A fitted model's guesses for real and hypothetical materials (not simulated directly).

K₃La₂PuS₆ in C2/m by ML-r²SCAN+rVV10 -> electron effective mass 21.8 m_e
a-Te₈₂S₁₈ by an ML model of a learned potential -> density 5.43 g/cm³